Surrogate-model predictions

Q: What does surrogate r2SCAN+rVV10 give for Rb2Se3(110) on TlInSe2(100)?
A: The work of separation (WoS) is 0.4 J m-2.

Task: estimate the surrogate r2SCAN+rVV10 result for Cu(100) on TiH2(101).
Answer: work of separation (WoS) 2.5 J m-2

Q: What does surrogate r2SCAN+rVV10 give for ThTe(111) on YPtSb(100) (remark: this method failed a lab check: work of separation)?
A: The work of separation (WoS) is 2.1 J m-2.

Task: estimate the surrogate r2SCAN+rVV10 result for K(111) on t-HfO2(101) (remark: this method failed a lab check: work of separation).
Answer: work of separation (WoS) 0.8 J m-2

Task: estimate the surrogate r2SCAN+rVV10 result for NbIr(101) on Nd2O2Se(01-11) (remark: this method failed a lab check: work of separation).
Answer: work of separation (WoS) 1.6 J m-2

Task: estimate the surrogate r2SCAN+rVV10 result for Fm-3m Cu(111) on P63/mmc Ru2B3(10-11).
Answer: work of separation (WoS) 3.7 J m-2

Task: estimate the surrogate r2SCAN+rVV10 result for C2/m CoGe(100) on R-3c InBO3(10-11) (remark: this method failed a lab check: work of separation).
Answer: work of separation (WoS) 1.3 J m-2

Task: estimate the surrogate r2SCAN+rVV10 result for ZnO(10-10) on IrF3(01-12).
Answer: work of separation (WoS) 1.4 J m-2

Task: estimate the surrogate r2SCAN+rVV10 result for Nb3B2(110) on NdSb(100).
Answer: work of separation (WoS) 2.4 J m-2

Q: What does surrogate r2SCAN+rVV10 give for NdSb(100) on Ni2In3(01-11)?
A: The work of separation (WoS) is 1.2 J m-2.

Task: estimate the surrogate r2SCAN+rVV10 result for ZrIr3(110) on Ti2O(0001).
Answer: work of separation (WoS) 6.2 J m-2

Task: estimate the surrogate r2SCAN+rVV10 result for Ti3B4(001) on Cu3Al(100).
Answer: work of separation (WoS) 3 J m-2

Q: What does surrogate r2SCAN+rVV10 give for Pa-3 CuS2(110) on C2/m Gd3BiO3(100) (remark: this method failed a lab check: work of separation)?
A: The work of separation (WoS) is 1.9 J m-2.

Q: What does surrogate r2SCAN+rVV10 give for body-centered cubic W(110) on KLaS2(10-14) (remark: this method failed a lab check: work of separation)?
A: The work of separation (WoS) is 1.2 J m-2.

Task: estimate the surrogate r2SCAN+rVV10 result for RbNdS2(10-14) on SrF2(110).
Answer: work of separation (WoS) 0.7 J m-2

Q: What does surrogate r2SCAN+rVV10 give for Ni(110) on K2HgO2(001) (remark: this method failed a lab check: work of separation)?
A: The work of separation (WoS) is 0.4 J m-2.

Task: estimate the surrogate r2SCAN+rVV10 result for V3B2(201) on In(110).
Answer: work of separation (WoS) 2.3 J m-2

Q: What does surrogate r2SCAN+rVV10 give for BaNb4O6(001) on VFeSb(100) (remark: this method failed a lab check: work of separation)?
A: The work of separation (WoS) is 1.8 J m-2.

Q: What does surrogate r2SCAN+rVV10 give for CrB4(101) on Ge(110) (remark: this method failed a lab check: work of separation)?
A: The work of separation (WoS) is 2.3 J m-2.

Task: estimate the surrogate r2SCAN+rVV10 result for Pbcn V2C(110) on P4/nmm ZrSiS(001).
Answer: work of separation (WoS) 2.6 J m-2

Task: estimate the surrogate r2SCAN+rVV10 result for HfN(100) on NdHg(110).
Answer: work of separation (WoS) 1.8 J m-2

Task: estimate the surrogate r2SCAN+rVV10 result for Pt(100) on Ba3V2O8(01-12) (remark: this method failed a lab check: work of separation).
Answer: work of separation (WoS) 0.8 J m-2

Task: estimate the surrogate r2SCAN+rVV10 result for Pm-3m Mg3NF3(100) on P4mm PbTiO3(210).
Answer: work of separation (WoS) 1.6 J m-2

Task: estimate the surrogate r2SCAN+rVV10 result for Pm-3n Nb3Te(100) on Fm-3m BaF2(111) (remark: this method failed a lab check: work of separation).
Answer: work of separation (WoS) 0.8 J m-2